# Approximate values from a learned model for known or invented materials (not calculations)

tetragonal HfPd5Si [No. 123] | ML-r²SCAN | plasma frequency 3.0 eV
SbPdO2 [Pmna] | ML-HSE06 | predicted band gap 0.1 eV
Mg4Si4Sb6AsN [P3] | ML-r²SCAN | mean lattice thermal conductivity with one isotope of each element at 300 K by the Boltzmann equation in r2SCAN 7 W/(m K)
rhombohedral Ca4MgGaNiPt8 [No. 166], (11-20)-oriented surface | ML-RPBE | adsorption energy of H by RPBE -0.6 eV
tetragonal Mn2Cu2BrO4F3 [No. 139] | ML-r2SCAN+U | predicted band gap 0.0 eV
amorphous Sn37Sb14Se14Te35 | ML-HSE06 (remark: a learned potential made the glass) | predicted gap without tail states 1.3 eV
Hg0.1875Zn0.8125Se/GaAs0.3125P0.6875 on GaAs0.75P0.25(001) | ML-HSE06+SOC (remark: this method failed a lab check) | electron barrier from the first layer into the second 0.5 eV
monoclinic CsLi2RbBr4 [No. 10] | ML-HSE06 | predicted band gap 5.4 eV
monoclinic ZnIn7Ag9Sn8Se29S3 [No. 14] | ML-r²SCAN | electron effective mass 0.15 m_e
amorphous Ni32Ti19Ag19P30 | ML-r²SCAN (remark: a learned potential made the glass) | density 7.0 g/cm³
amorphous Si88Al6P6 oxide | ML-r2SCAN+rVV10 (remark: a learned potential made the glass) | Young's modulus 68 GPa
cubic Zn4Se3O [No. 215], O_i migration, path: the easiest | ML-r2SCAN on a learned potential's paths | migration barrier 0.9 eV
rhombohedral RbSmSe2 (10-14)/cubic LaP (100) stack | ML-r2SCAN+rVV10 (remark: this method failed a lab check) | work of separation 0.8 J/m²
monoclinic C3H5P3O [No. 14] | ML-r2SCAN+rVV10 | predicted band gap 3.8 eV
triclinic Zr6NS8O33F9 [No. 1] | ML-r²SCAN | electron effective mass 28 m_e
monoclinic Sc18Al3Fe3Cu9Ag [No. 11] | ML-r²SCAN | predicted band gap 0.0 eV